Estimates for ideal, clean interfaces

Fm-3m Ag(111) on I-42d CuGaSe2(110) was studied in ML-estimated r2SCAN+rVV10 (remark: this method failed a lab check: work of separation), where its work of separation equals 1 J/m².
Within ML-estimated r2SCAN+rVV10, TaC(100) deposited on PdHg(101) is found to have a work of separation of 2 J/m².
TaN(10-11) [P-6m2] deposited on SiGe(110) was studied in ML-estimated r2SCAN+rVV10 (remark: this method failed a lab check: work of separation), where its work of separation equals 3.4 J/m².
Bi2Ru2O7(100) deposited on Sr3SiO(010) was studied in ML-estimated r2SCAN+rVV10 (remark: this method failed a lab check: work of separation), where its work of separation equals 2.6 J/m².
P63/mcm Hf5Si3(10-10) on Cmcm CaAg(001) was studied in ML-estimated r2SCAN+rVV10, where its work of separation equals 2.1 J/m².
Fm-3m NdSe(100) on P63/mmc Ru(10-11) was studied in ML-estimated r2SCAN+rVV10, where its work of separation equals 2.8 J/m².
Cs2SnCl6(111) deposited on SrO(100) was studied in ML-estimated r2SCAN+rVV10, where its work of separation equals 0.4 J/m².
Cmcm CrB(010) on Pbcn AlTaO4(010) was studied in ML-estimated r2SCAN+rVV10 (remark: this method failed a lab check: work of separation), where its work of separation equals 2 J/m².
Within ML-estimated r2SCAN+rVV10, NbTe2(20-1) deposited on In(101) is found to have a work of separation of 0.6 J/m².
ThNi2(10-11) deposited on Al(111) was studied in ML-estimated r2SCAN+rVV10, where its work of separation equals 2.8 J/m².
WP2(021) deposited on SrSe(100) was studied in ML-estimated r2SCAN+rVV10 (remark: this method failed a lab check: work of separation), where its work of separation equals 0.6 J/m².
Hf3Si2(100) deposited on NbSb2(001) was studied in ML-estimated r2SCAN+rVV10, where its work of separation equals 3 J/m².
Within ML-estimated r2SCAN+rVV10, Cmce P(010) on R-3m RbLuO2(10-14) is found to have a work of separation of 0.4 J/m².
Within ML-estimated r2SCAN+rVV10, Cu3AsS4(010) deposited on AgCu2PS4(010) is found to have a work of separation of 0.7 J/m².
VNi3(001) deposited on In(001) was studied in ML-estimated r2SCAN+rVV10, where its work of separation equals 2.9 J/m².
Re(0001) deposited on Al2O3(11−20) (corundum structure) was studied in ML-estimated r2SCAN+rVV10 (remark: this method failed a lab check: a work of adhesion's change between two substrates), where its work of separation equals 1.6 J/m².
TiSe(10-10) deposited on HoHg(100) was studied in ML-estimated r2SCAN+rVV10, where its work of separation equals 2 J/m².
P6/mmm CoSn(20-21) on Fm-3m NiSi2(110) was studied in ML-estimated r2SCAN+rVV10, where its work of separation equals 2.3 J/m².
Pnma Cr3C2(001) on Fm-3m Co2FeAl(110) was studied in ML-estimated r2SCAN+rVV10, where its work of separation equals 4.7 J/m².
TaN(11-20) [P-6m2] deposited on CsS(011) was studied in ML-estimated r2SCAN+rVV10 (remark: this method failed a lab check: work of separation), where its work of separation equals 1.8 J/m².
Pbca HfO2(010) on Fm-3m BaS(100) was studied in ML-estimated r2SCAN+rVV10, where its work of separation equals 0.9 J/m².
Within ML-estimated r2SCAN+rVV10, Ir2P(110) deposited on HfC(100) is found to have a work of separation of 2.7 J/m².
Within ML-estimated r2SCAN+rVV10, Pnma YAlO3(001) on Fm-3m ZrO2(110) is found to have a work of separation of 2.2 J/m².
Within ML-estimated r2SCAN+rVV10, K(111) deposited on Nb3Sn(100) is found to have a work of separation of 1 J/m².